These calculated values have been blurred a little, so none is exact

compound; symmetry; case; method; remark; result
alpha-Al2O3; -; Ge on Al's site next to Ti on Al's site; approximate HSE06; some electrons of Ge_Al–Ti_Al(-3) may be the host's own; energy of the -2/-3 transition above the valence band top 8.28 eV
monoclinic ZrO2; -; Si occupying one Zr site with Ti substituting for Zr as its nearest neighbour; approximate HSE06; "some electrons of Si_Zr–Ti_Zr(-2) may be the host's own; some electrons of Si_Zr–Ti_Zr(-3) may be the host's own"; -2/-3 level, VBM-referenced 4.74 eV
monoclinic HfO2; P21/c; complex of Y on the Hf site and an extra, interstitial F atom; approximate HSE06; "Y_Hf–F_i(0) can rearrange into a lower defect; the host may rearrange around Y_Hf–F_i(0); the host may rearrange around Y_Hf–F_i(-1); Y_Hf–F_i can rearrange into a lower defect"; transition level for 0/-1 relative to the VBM 0.97 eV
β-Ga2O3; -; Si-on-Ga substitution paired with one Fe atom in place of a host Ga atom at nearest-neighbour distance; approximate HSE06; -; ε(+1/0) above the valence band maximum 3.58 eV
wurtzite AlN; -; S at a site normally held by N paired with the Zr-on-Al substitution at nearest-neighbour distance; approximate HSE06; -; +1/0 thermodynamic level (from VBM) 3.83 eV
wurtzite GaN; -; nearest-neighbor pair of a N atom at an interstitial site and a N interstitial; approximate HSE06; -; energy of the +2/+1 transition above the valence band top 1.93 eV
4H-SiC; -; interstitial C; approximate HSE06; -; transition level for +2/+1 relative to the VBM 0.99 eV
silicon; -; interstitial H with Zn at a site normally held by Si as its nearest neighbour; approximate HSE06; at or just beyond a band edge in HSE06; position of the +1/0 level above the VBM -0.66 eV